Estimated by a model fitted to DFT

## zinc(II) selenide, (Ca(Zn)–Li(Zn)) defect complex
ML-estimated HSE06 results
binding energy (isolated defects minus complex) for neutral defects: 0.11 eV

## magnesia, (Cu(Mg)–Li(Mg)) defect complex
surrogate HSE06 results
binding energy (isolated defects minus complex) for neutral defects: 1.37 eV

## 4H-silicon carbide, (Sn(C)–F(i)) defect complex
surrogate HSE06 results
binding energy (isolated defects minus complex) for E_F at the VBM: 0.75 eV

## diamond cubic Si in Fd-3m, interstitial O next to interstitial vanadium (V, which isn't a vacancy)
ML-predicted HSE06 results
binding energy (isolated defects minus complex) for O(i)⁰ + vanadium(i)⁰ ⇌ (O(i)-vanadium(i))⁰: 0.66 eV

## β-Ga2O3 in C2/m, Br on O's site next to Hf on Ga's site
surrogate HSE06 results
binding energy (isolated defects minus complex) for Br(O)⁺¹ + Hf(Ga)⁺¹ ⇌ (Br(O)-Hf(Ga))⁺²: -0.82 eV

## 2H-molybdenum disulphide in P6_3/mmc, No. 194, (P(Mo)–F(i)) defect complex
estimated HSE06 results
binding energy (isolated defects minus complex) for P(Mo)⁻¹ + F(i)⁻¹ ⇌ (P(Mo)-F(i))⁻²: -0.23 eV

## baddeleyite-type hafnia, (Nb(Hf)–Ta(Hf)) defect complex
ML-predicted HSE06 results
binding energy (isolated defects minus complex) for neutral defects: 0.37 eV

## cubic yttria, (Ge(Y)–Sb(Y)) defect complex
estimated HSE06 results
binding energy (isolated defects minus complex) for Ge(Y)⁻¹ + Sb(Y)⁻² ⇌ (Ge(Y)-Sb(Y))⁻³: 0.28 eV

## HZO in Pc, No. 7, (Si(Hf)–N(i)) defect complex, an ordered alloy
ML-estimated HSE06 results
binding energy (isolated defects minus complex) for Fermi level at the host's own trapped hole's level: 2.17 eV

## α-quartz silicon dioxide in P3_221, No. 154, (F(O)–Nb(Si)) defect complex
estimated HSE06 results
binding energy (isolated defects minus complex) for F(O)⁻¹ + Nb(Si)⁰ ⇌ (F(O)-Nb(Si))⁻¹: 1.35 eV

## α-Al2O3 in R-3c, Cu on Al's site next to Sn on Al's site
surrogate HSE06 results
binding energy (isolated defects minus complex) for Cu(Al)⁻² + Sn(Al)⁻¹ ⇌ (Cu(Al)-Sn(Al))⁻³: -0.4 eV

## BN in F-43m, Be on B's site next to interstitial Cr
ML-predicted HSE06 results
binding energy (isolated defects minus complex) for neutral defects: 5.76 eV

## indium(III) phosphide, (Ga(P)–O(i)) defect complex
ML-HSE06 results
binding energy (isolated defects minus complex) for Ga(P)⁺⁴ + O(i)⁰ ⇌ (Ga(P)-O(i))⁺⁴: 0.46 eV

## HfSiO4 in I41/amd, C on Si's site next to a vacancy of Hf
ML-HSE06 results
binding energy (isolated defects minus complex) for C(Si)⁰ + V(Hf)⁻² ⇌ (C(Si)-V(Hf))⁻²: 1.19 eV

## bixbyite indium(III) oxide in Ia-3, No. 206, (C(O)–Cu(i)) defect complex
ML-HSE06 results
binding energy (isolated defects minus complex) for neutral defects: 1.17 eV

## wurtzite ZnO, complex formed by a K-for-Zn substitution and C at an interstitial site
ML-estimated HSE06 results
binding energy (isolated defects minus complex) for K(Zn)⁻¹ + C(i)⁺¹ ⇌ (K(Zn)-C(i))⁰: 0.96 eV

## 2H-WSe2 in P63/mmc, Fe on W's site next to Sn on W's site
surrogate HSE06 results
binding energy (isolated defects minus complex) for E_F at the CBM: -0.84 eV

## α-quartz germania, (Be(Ge)–Fe(Ge)) defect complex
estimated HSE06 results
binding energy (isolated defects minus complex) for E_F at the CBM: -1.27 eV

## rutile stannic oxide in P4_2/mnm, No. 136, (Ca(Sn)–Ga(Sn)) defect complex
ML-predicted HSE06 results
binding energy (isolated defects minus complex) for Ca(Sn)⁻² + Ga(Sn)⁻¹ ⇌ (Ca(Sn)-Ga(Sn))⁻³: -0.7 eV

## aluminum nitride, (B(Al)–Na(i)) defect complex
surrogate HSE06 results
binding energy (isolated defects minus complex) for E_F at midgap: 0.46 eV

## monoclinic zirconium dioxide in P2_1/c, No. 14, (In(Zr)–Nb(Zr)) defect complex
ML-HSE06 results
binding energy (isolated defects minus complex) for In(Zr)⁰ + Nb(Zr)⁺¹ ⇌ (In(Zr)-Nb(Zr))⁺¹: 0.13 eV

## alpha-stannous oxide, (Si(Sn)–Mn(i)) defect complex
surrogate HSE06 results
binding energy (isolated defects minus complex) for Si(Sn)⁰ + Mn(i)⁺³ ⇌ (Si(Sn)-Mn(i))⁺³: 0.57 eV

## IGZO in P2/m, No. 10, (Mn(In)–Sb(Ga)) defect complex, an ordered alloy
ML-estimated HSE06 results
binding energy (isolated defects minus complex) for E_F at midgap: 0.1 eV

## diamond-cubic Ge in Fd-3m, Sn on Ge's site next to Zn on Ge's site
surrogate HSE06 results
binding energy (isolated defects minus complex) for E_F at the CBM: -0.08 eV

## hexagonal La2O3 in P-3m1, Mn on La's site next to Na on La's site
ML-HSE06 results
binding energy (isolated defects minus complex) for Mn(La)⁺² + Na(La)⁰ ⇌ (Mn(La)-Na(La))⁺²: 0.65 eV

## beta-silicon nitride, (V(N)–V(Si)) defect complex
ML-HSE06 results
binding energy (isolated defects minus complex) for E_F at the CBM: -1.48 eV

## fluorite calcium fluoride, (Ge(Ca)–N(F)) defect complex
ML-predicted HSE06 results
binding energy (isolated defects minus complex) for Ge(Ca)⁺² + N(F)⁻¹ ⇌ (Ge(Ca)-N(F))⁺¹: 3.08 eV

## diamond (carbon), (H(i)–Na(i)) defect complex
surrogate HSE06 results
binding energy (isolated defects minus complex) for E_F at the CBM: 2.14 eV

## anatase TiO2 in I41/amd, Ag on Ti's site next to Ga on Ti's site
ML-estimated HSE06 results
binding energy (isolated defects minus complex) for Ag(Ti)⁺¹ + Ga(Ti)⁻¹ ⇌ (Ag(Ti)-Ga(Ti))⁰: 0.59 eV

## Cu2O in Pn-3m, Ag on Cu's site next to Te on O's site
ML-predicted HSE06 results
binding energy (isolated defects minus complex) for Ag(Cu)⁰ + Te(O)⁰ ⇌ (Ag(Cu)-Te(O))⁰: 0.13 eV

## aluminum arsenide, (In(Al)–Li(i)) defect complex
ML-predicted HSE06 results
binding energy (isolated defects minus complex) for E_F at the VBM: 0.08 eV

## zinc telluride, (Hf(Zn)–In(Zn)) defect complex
ML-estimated HSE06 results
binding energy (isolated defects minus complex) for neutral defects: 0.16 eV